Task: estimate the ML-r²SCAN+rVV10 with HSE06 band edges result for Cu(111) bonded to Si2N2O(110).
Answer: n-type Schottky barrier 4.25 eV

Task: estimate the ML-HSE06 result for HfTa(VO4)3 (No. 2).
Answer: optical permittivity ε_opt 3.88

Task: estimate the ML-r²SCAN result for DyAgPb (P63mc) (remark: 4f levels left out).
Answer: predicted bandgap 0.00 eV

Q: What does ML-HSE06 give for Ge on As's site in In3Ga3B2As8 (P-43m) (remark: further charges may be stable)?
A: The transition level ε(-1/0) measured from the VBM is 0.05 eV.

Task: estimate the ML-r²SCAN result for a neutral O vacancy in Zn2TiO4 (Fd-3m) (O-rich).
Answer: formation energy E_f 5.26 eV

Task: estimate the ML-r²SCAN result for La4Bi3Se (No. 65).
Answer: intrinsic resistivity at 300 K 34.1 μΩ·cm

Task: estimate the ML-r²SCAN result for HfNi2Zn3 (No. 191).
Answer: shear modulus 70 GPa

Task: estimate the ML-r²SCAN+rVV10 with HSE06 band edges result for PdCoO2(0001) deposited on GaAsO4(0001), fit 2 (remark: this method failed a lab check).
Answer: n-type Schottky barrier 0.94 eV

Q: What does ML-r²SCAN+rVV10 with HSE06 band edges give for an AuBr(001)/cubic GeTe(110) junction?
A: The valence band lineup (AuBr measured from GeTe) is -1.28 eV.

Task: estimate the ML-r²SCAN result for a dilute Sb solute in Al (Fm-3m).
Answer: solution enthalpy referenced to the pure solute element 1.37 eV

Q: What does ML-r²SCAN+rVV10 give for Sr4Mg6Ta2V3S20 (No. 63)?
A: The E_form is -1.61 eV atom⁻¹.

Task: estimate the ML-r²SCAN result for Li8MgTa2Zn3Ga2 (No. 115).
Answer: intrinsic resistivity at 300 K 23.4 μΩ·cm

Task: estimate the ML-r²SCAN with HSE06 band edges result for a TiSb/ZnSe(001) Schottky contact (remark: this method failed a lab check).
Answer: n-type Schottky barrier 0.85 eV

Q: What does ML-r²SCAN+rVV10 with HSE06 band edges give for YPd3(111) deposited on ZnWO4(010) (remark: this method failed a lab check)?
A: The n-type Schottky barrier is 0.38 eV.

Task: estimate the ML-r²SCAN result for the (01-1) surface of CdZnGe2AsP3 (No. 1).
Answer: E_vac − E_VBM 5.39 eV

Q: What does ML-r²SCAN give for YTeO5 (No. 2)?
A: The effective hole mass is 6.9 m0.

Task: estimate the ML-r²SCAN, over all directions result for K2Ca2O3 (No. 199).
Answer: m_e* 0.48 m0

Task: estimate the ML-r²SCAN+rVV10 result for Sc(0001) on YAlO3(100) (orthorhombic perovskite structure) (remark: this method failed a lab check).
Answer: separation work 2.18 J/m²

Task: estimate the ML-r²SCAN+rVV10 result for Ba2NiRh (No. 44).
Answer: E_form -0.09 eV atom⁻¹

Task: estimate the ML model of an optimally tuned hybrid with spin-orbit coupling result for Po2GeS4 (No. 14).
Answer: predicted bandgap 1.54 eV

Q: What does ML-r²SCAN give for Hf4InN2 (No. 63)?
A: The Drude plasma frequency is 3.34 eV.

Q: What does an ML model of a dielectric-dependent hybrid + spin-orbit coupling give for the junction between β-Al1.5In0.5O3 and β-Al0.5In0.25Ga1.25O3, coherently strained to (001)-oriented β-Ga2O3 (remark: this method failed a lab check)?
A: The conduction band lineup (β-Al0.5In0.25Ga1.25O3 measured from β-Al1.5In0.5O3) is -0.59 eV.

Q: What does ML-r²SCAN give for CaLa2Ir9 (Pnma)?
A: The B_0 is 198 GPa.

Q: What does ML-HSE06 give for Ho2AlHfO5N (P21/m) (remark: 4f levels left out)?
A: The predicted bandgap is 4.38 eV.

Task: estimate the ML-LDA result for Sr21Sc3Ge40 (P21212).
Answer: B_0 53 GPa

Task: estimate the ML-r²SCAN result for Mg2SeTe (R-3m).
Answer: static dielectric constant κ 19.3

Q: What does ML-r²SCAN give for V_N^{0} in Lu4O3N2 (No. 63) (N-rich)?
A: The formation energy E_f is 4.27 eV.

Q: What does an ML model of the study of adsorption in HSE06 (starting from r²SCAN's structures) give for the (-111) surface of MoSi3 (No. 2)?
A: The energy of oxygen adsorption with the Heyd–Scuseria–Ernzerhof (HSE06) functional is -1.01 eV.

Task: estimate the ML-r²SCAN result for ScPtW4 (C2/m).
Answer: Drude plasma frequency 4.20 eV

Task: estimate the ML-r²SCAN+U result for CoFe(SbO4)2 (P1).
Answer: m_e* 16.4 m0

Q: What does ML-r²SCAN give for Sb and Sr on each other's sites in SrSb3Mo8O26 (C2/m) (charge: 0)?
A: The total energy change on exchanging the positions of two nearby atoms is 2.64 eV.

Task: estimate the ML-r²SCAN result for Ca2Hf2Ga5Pd6Au (No. 63).
Answer: Drude plasma frequency 3.42 eV